Al2Pd3Pb2Se4O20 (space group P21/m), at 300 K by ML-r²SCAN => median free path (heat carriers) 13.1 nm